Estimates for ideal, clean interfaces

compound  theory  remark  interfacial work of separation [J m⁻²]
calcium(111)–magnesium fluoride (110) (rutile type) interface  surrogate r2SCAN+rVV10  this method failed a lab check: a work of adhesion's change between two substrates  0.7
film of iridium(111) (Fm-3m) on silica(101) (P41212)  surrogate r2SCAN+rVV10  this method failed a lab check: work of separation  2.22
P63/mmc Tl(0001) on Fm-3m BaF2(111)  surrogate r2SCAN+rVV10  this method failed a lab check: work of separation  0.32
film of BiTi8O7(010) (Cmmm) on HgCdO2(11-1) (C2/m)  surrogate r2SCAN+rVV10  this method failed a lab check: work of separation  2.07
film of tantalum nitride (10-10) (P-6m2) on PtSn(10-10) (P63/mmc)  surrogate r2SCAN+rVV10  -  1.02
film of NbRu(101) (P4/mmm) on rubidium chloride (100) (Fm-3m)  surrogate r2SCAN+rVV10  this method failed a lab check: work of separation  0.68
film of copper germanide (001) (Pmmn) on iron(111) (Im-3m)  surrogate r2SCAN+rVV10  -  3.35
film of tantalum nitride (100) (Fm-3m) on YPd3(100) (Pm-3m)  surrogate r2SCAN+rVV10  -  2.91
Pm-3m BaNbO3(100) on Pmmn Cu3Al(021)  surrogate r2SCAN+rVV10  -  1.81
Pm-3m VRh3(100) on Im-3m V(110)  surrogate r2SCAN+rVV10  -  5.61
cerium(111)–titanium monosilicide (001) (FeB type) interface  surrogate r2SCAN+rVV10  this method has passed no lab check, and failed one on pairs that react  2.69
film of MnIr(110) (P4/mmm) on BaNbO3(110) (Pm-3m)  surrogate r2SCAN+rVV10  -  1.84
P21/m ZrTe3(001) on Cmcm YGe3(010)  surrogate r2SCAN+rVV10  -  1.77
film of TiAlN2(001) (P4/mmm) [rock salt (100)] on Mo3Ge(100) (Pm-3n)  surrogate r2SCAN+rVV10  -  2.91
film of molybdenum dioxide (100) (P42/mnm) on titanium trialuminide (101) (I4/mmm)  surrogate r2SCAN+rVV10  -  2.88
R-3m Bi(01-12) on I-42d CaGeN2(110)  surrogate r2SCAN+rVV10  this method failed a lab check: work of separation  0.72